Wherever a method is named below, the value is a machine-learned estimate of what it would give, not a calculation or measurement. Some random noise has been added.

System: the GdSi2/Ge(111) interface with substitutional P (remark: an idealized interface); functional: surrogate DFT-r2SCAN; minimum segregation energy (interface minus semiconductor interior, at the most favourable site): -1.04 eV.
Result for Cu(111) in contact with Ti-ended Ti5Si3(10-11) across an interface containing a sheet density of 8.2e14 F atoms per cm² (remark: not checked against measurements), surrogate DFT-r2SCAN level, relaxed separation work: 0.7 J/m².
In the surrogate DFT-r2SCAN description of interstitial Au at an interface site in the NiP/Si(110) stack (remark: an idealized interface), the segregation energy (final minus initial energy as the dopant leaves the semiconductor interior for the best interface site) is -2.4 eV.
The segregation energy per dopant atom for a single Ti interstitial at the junction of NiAl and Si(110) (remark: an idealized interface), according to surrogate DFT-r2SCAN, is -1.17 eV.
The surrogate DFT-r2SCAN value of the film-substrate work of separation (including relaxation, with the impurity remaining on the surface where it is more stable) for Mo(110) deposited over 2.4 atoms/nm² of O on LaOCl(001) (remark: not checked against measurements) is 0.54 J/m².
With surrogate DFT-HSE06, the total vacancy-dopant binding energy for a vacancy decorated with two Be and one Ge on adjacent substitutional sites in Si-I (remark: all defects neutral) is 4.1 eV.
The surrogate DFT-HSE06 functional places the pairwise binding energy for In at a site normally held by Te in the first coordination shell of one Cd atom in place of a host Te atom in 1L-MoTe2 (remark: all defects neutral) at 1.13 eV.
The relaxed work of separation (cost per unit area of detaching the film, with the impurity on the more favourable face) for a layer of Tl(0001) on a substrate of NbB(111) with B at an areal density of 8.5 nm^-2 sandwiched between them (remark: not checked against measurements), according to surrogate DFT-r2SCAN, is 0.9 J/m².
Question: For Hf incorporated on the Si sublattice adjacent to an interstitial N atom in zinc-blende SiGe (F-43m, no. 216, ordered alloy structure), what is the binding energy of the complex (energy released on pairing) for neutral pair from neutral constituents in surrogate DFT-HSE06? Answer: 2.0 eV.
The surrogate DFT-HSE06 result for the complex binding energy (energy cost of separating the pair) for neutral defects of the complex formed by a substitutional Pt impurity and a substitutional Ga impurity in diamond-cubic Ge (Fd3̄m) is -0.07 eV.
Surrogate DFT-r2SCAN puts the interfacial segregation energy for an extra Ti atom between lattice sites at an interface site in the Y5Ge3/Si(111) stack (remark: an idealized interface) at -1.4 eV.
Note that the surrogate r2SCAN+rVV10 relaxed separation work for Ag(001) bonded to HfC(001) with P at 0.38 monolayer coverage in between (remark: this method has passed no lab check, and failed one on pairs that react) is 1.33 J/m².
Based on surrogate DFT-r2SCAN, the segregation energy (dopant energy at the best interface site minus that inside the semiconductor) for interstitial B at the boundary between Si(100) and a film of PdGe (remark: an idealized interface) is estimated at about -3.1 eV.
When an Oᵢ-Crᵢ pair in HfO₂ (hafnium oxide) (Pca2₁) is treated with surrogate DFT-HSE06, the pair binding energy (neutral pair from neutral constituents, isolated defects minus complex) is about 4.2 eV.
